Q: What does ML-r²SCAN+rVV10 with HSE06 band edges give for grossite CaAl$_{4}$O$_{7}$ (100)/cation-ordered rock-salt Li$_{3}$NbO$_{4}$ (100)?
A: The valence band offset (CaAl$_{4}$O$_{7}$ relative to Li$_{3}$NbO$_{4}$) is 0.1 eV.

Task: estimate the ML-r²SCAN+rVV10 with HSE06 band edges result for emplectite BiCuS$_{2}$ (100)/orthorhombic P$_{2}$O$_{5}$ (100).
Answer: valence band offset (BiCuS$_{2}$ relative to P$_{2}$O$_{5}$) 6.0 eV

Q: What does ML-r²SCAN+rVV10 with HSE06 band edges give for wurtz-stannite Cu$_{2}$MgSiS$_{4}$ (010)/cubic Si (111)?
A: The valence band offset (Cu$_{2}$MgSiS$_{4}$ relative to Si) is -1.1 eV.

Q: What does ML-r²SCAN+rVV10 with HSE06 band edges give for tetragonal ZnF$_{2}$ (110)/rhombohedral YOF (0001)?
A: The valence band offset (ZnF$_{2}$ relative to YOF) is -1.9 eV.

Q: What does ML-r²SCAN+rVV10 with HSE06 band edges give for orthorhombic YAlO$_{3}$ (001)/orthorhombic Sr$_{2}$Nb$_{2}$O$_{7}$ (010)?
A: The valence band offset (YAlO$_{3}$ relative to Sr$_{2}$Nb$_{2}$O$_{7}$) is 0.9 eV.

Task: estimate the ML-r²SCAN+rVV10 with HSE06 band edges result for R-3 ZnSnF6(01-12) on Pmn21 Ag3PS4(100).
Answer: valence band offset (ZnSnF$_{6}$ relative to Ag$_{3}$PS$_{4}$) -5.1 eV

Task: estimate the ML-r²SCAN+rVV10 with HSE06 band edges result for cubic SrCl$_{2}$ (110)/chalcopyrite AgAlTe$_{2}$ (110).
Answer: valence band offset (SrCl$_{2}$ relative to AgAlTe$_{2}$) -3.4 eV

Task: estimate the ML-r²SCAN+rVV10 with HSE06 band edges result for Cmcm Al2TiO5(010) on Pnma GdAlO3(001) (remark: 4f levels left out).
Answer: valence band offset (Al$_{2}$TiO$_{5}$ relative to GdAlO$_{3}$) -0.1 eV

Q: What does ML-r²SCAN+rVV10 with HSE06 band edges give for orthorhombic Na$_{3}$AgO$_{2}$ (001)/orthorhombic ScAlN$_{2}$ (010) [wurtzite (10-10)]?
A: The valence band offset (Na$_{3}$AgO$_{2}$ relative to ScAlN$_{2}$) is -0.5 eV.

Task: estimate the ML-r²SCAN+rVV10 with HSE06 band edges result for P41212 SiO2(001) on Pm-3m BaSnO3(100).
Answer: valence band offset (SiO$_{2}$ relative to BaSnO$_{3}$) -1.4 eV

Q: What does ML-r²SCAN+rVV10 with HSE06 band edges give for Pbcm CaNb2O4(010) on Pnma BaSi2O5(100)?
A: The valence band offset (CaNb$_{2}$O$_{4}$ relative to BaSi$_{2}$O$_{5}$) is 5.3 eV.

Q: What does ML-r²SCAN+rVV10 with HSE06 band edges give for rhombohedral RbLaO$_{2}$ (10-14)/orthorhombic Bi$_{2}$GeO$_{5}$ (110), lattice match 2?
A: The valence band offset (RbLaO$_{2}$ relative to Bi$_{2}$GeO$_{5}$) is 0.6 eV.

Task: estimate the ML-r²SCAN+rVV10 with HSE06 band edges result for trigonal CaI$_{2}$ (0001)/tetragonal Cu$_{2}$ZnSiTe$_{4}$ (001).
Answer: valence band offset (CaI$_{2}$ relative to Cu$_{2}$ZnSiTe$_{4}$) -2.6 eV

Task: estimate the ML-r²SCAN+rVV10 with HSE06 band edges result for P-3c1 Mg4Nb2O9(0001) on Ibam SiS2(010).
Answer: valence band offset (Mg$_{4}$Nb$_{2}$O$_{9}$ relative to SiS$_{2}$) 1.1 eV

Q: What does ML-r²SCAN+rVV10 with HSE06 band edges give for Fm-3m CdO(100) on I-42d CuAlS2(110)?
A: The valence band offset (CdO relative to CuAlS$_{2}$) is -1.0 eV.

Task: estimate the ML-r²SCAN+rVV10 with HSE06 band edges result for orthorhombic PbBi$_{2}$S$_{4}$ (001)/rhombohedral NaYS$_{2}$ (10-14).
Answer: valence band offset (PbBi$_{2}$S$_{4}$ relative to NaYS$_{2}$) 0.4 eV

Task: estimate the ML-r²SCAN+rVV10 with HSE06 band edges result for Ia-3 Lu2O3(110) on P63/mmc MoS2(0001).
Answer: valence band offset (Lu$_{2}$O$_{3}$ relative to MoS$_{2}$) -0.5 eV

Task: estimate the ML-r²SCAN+rVV10 with HSE06 band edges result for tetragonal Th$_{2}$N$_{2}$Te (103)/tetragonal Pb$_{2}$ZrTiO$_{6}$ (110) [perovskite (100)].
Answer: valence band offset (Th$_{2}$N$_{2}$Te relative to Pb$_{2}$ZrTiO$_{6}$) 2.1 eV

Task: estimate the ML-r²SCAN+rVV10 with HSE06 band edges result for P-4m2 InGaAs2(100) [zincblende (110)] on P21/c Mg3P2O8(011).
Answer: valence band offset (InGaAs$_{2}$ relative to Mg$_{3}$P$_{2}$O$_{8}$) 3.9 eV

Task: estimate the ML-r²SCAN+rVV10 with HSE06 band edges result for Fm-3m Rb2Se(110) on C2/m MgMoO4(010).
Answer: valence band offset (Rb$_{2}$Se relative to MgMoO$_{4}$) 3.0 eV

Q: What does ML-r²SCAN+rVV10 with HSE06 band edges give for P63/mmc Zr2N2S(0001) on R-3m Cs2O(0001)?
A: The valence band offset (Zr$_{2}$N$_{2}$S relative to Cs$_{2}$O) is -1.0 eV.

Task: estimate the ML-r²SCAN+rVV10 with HSE06 band edges result for hexagonal BeO (11-20)/cubic KCl (100).
Answer: valence band offset (BeO relative to KCl) -0.5 eV

Q: What does ML-r²SCAN+rVV10 with HSE06 band edges give for monoclinic Ta$_{2}$O$_{5}$ (110)/hexagonal BaAgP (10-12)?
A: The valence band offset (Ta$_{2}$O$_{5}$ relative to BaAgP) is -3.9 eV.

Task: estimate the ML-r²SCAN+rVV10 with HSE06 band edges result for rhombohedral La$_{4}$Ti$_{3}$O$_{12}$ (10-14)/fluorite ThO$_{2}$ (111), lattice match 2.
Answer: valence band offset (La$_{4}$Ti$_{3}$O$_{12}$ relative to ThO$_{2}$) 0.0 eV